Surrogate-model predictions

- tantalum nitride (11-20) [P-6m2]/technetium(0001): ML-predicted r²SCAN+rVV10 work of separation 4.44 J/m²
- Pd$_3$Te$_2$(010)/aluminum(100): ML-predicted r²SCAN+rVV10 work of separation 2.59 J/m²
- strontium hydride chloride (001)/antimony selenide (101): ML-predicted r²SCAN+rVV10 work of separation 0.21 J/m²
- tantalum(110) on top of sodium tantalate (010): ML-predicted r²SCAN+rVV10 (remark: this method failed a lab check: a work of adhesion's change between two substrates) work of separation 1.32 J/m²